# Values estimated by a neural network for possibly hypothetical materials (not first-principles results)

Calculations on HgI₂ (space group P3̄m1) with ML-r2SCAN+rVV10 yield a distance to the next valence band of 0.00 eV.
Calculations on Sr₃S(SH)₂Br₂ (space group C2/m) with ML-DFT (r2SCAN) yield a distance to the next valence band of 0.02 eV.